Machine-learning estimates for known or invented materials

At the ML-DFT-r2SCAN level, CaAl2F8 [C2/c] (remark: without LO-TO splitting) shows a highest Γ-point phonon frequency of 753 cm-1.

According to ML-DFT-r2SCAN, johachidolite (AlCaB$_3$O$_7$) (remark: without LO-TO splitting) has a highest Γ-point phonon frequency of 1248 cm-1.

At the ML-DFT-r2SCAN level, NiLa$_3$RbS$_2$O$_{12}$ [P$\bar{1}$] (remark: without LO-TO splitting) shows a highest Γ-point phonon frequency of 1098 cm-1.

At the ML-DFT-r2SCAN level, PrCo2Ga2 [I4/mmm] (remark: without LO-TO splitting) shows a highest Γ-point phonon frequency of 244 cm-1.

At the ML-DFT-r2SCAN level, AuYOTe [P4/nmm] (remark: without LO-TO splitting) shows a highest Γ-point phonon frequency of 458 cm-1.

According to ML-r2SCAN+U, BaAlC$_2$O$_6$F [R$\bar{3}$m] (remark: without LO-TO splitting) has a highest Γ-point phonon frequency of 1491 cm-1.

At the ML-DFT-r2SCAN level, Ag$_2$TeS$_4$ [P4/ncc] (remark: without LO-TO splitting) shows a highest Γ-point phonon frequency of 392 cm-1.

At the ML-r2SCAN0 level, gadolinium gallium oxide (Gd$_3$GaO$_6$) [Cm] (remark: without LO-TO splitting) shows a highest Γ-point phonon frequency of 692 cm-1.

At the ML-DFT-r2SCAN level, Cu$_4$Na$_4$O$_4$C$_3$S [P4mm] (remark: without LO-TO splitting) shows a highest Γ-point phonon frequency of 1799 cm-1.

According to ML-DFT-r2SCAN, zirconium platinum germanide (Zr$_6$Pt$_{16}$Ge$_7$) [C2/m] (remark: without LO-TO splitting) has a highest Γ-point phonon frequency of 275 cm-1.

According to ML-r2SCAN+rVV10, silver mercury scandium sulfide (AgHg$_2$ScS$_4$) [I$\bar{4}$2m] (remark: without LO-TO splitting) has a highest Γ-point phonon frequency of 353 cm-1.

According to ML-DFT-r2SCAN, gadolinium niobium oxide (Gd$_3$Nb$_4$O$_3$) [Cm] (remark: without LO-TO splitting) has a highest Γ-point phonon frequency of 459 cm-1.

According to ML-r2SCAN+U, Sr3UCuTeO10 [R3c] (remark: without LO-TO splitting) has a highest Γ-point phonon frequency of 781 cm-1.

According to ML-DFT-r2SCAN, W$_{12}$Y$_{11}$SbO$_{48}$ [P1] (remark: without LO-TO splitting) has a highest Γ-point phonon frequency of 860 cm-1.

At the ML-r2SCAN+U+rVV10 level, Mo2NCl8 [P-1] (remark: without LO-TO splitting) shows a highest Γ-point phonon frequency of 780 cm-1.

According to ML-DFT-r2SCAN, Sc6TeO12 [R-3] (remark: without LO-TO splitting) has a highest Γ-point phonon frequency of 763 cm-1.